ML estimates for known or invented materials (not simulated directly)

We ran ML-r²SCAN on BaYRh4Ge4 (barium yttrium rhodium germanide) (P4/mmm, #123) and found that its luminous transmittance T_lum for a 10 nm thin film is 31.3 %. We ran ML-r²SCAN on YAg6Ge4 (yttrium silver germanide) (P-6m2, #187) and found that its plasmonic FOM (−Re ε/Im ε) at 633 nm is 0.42.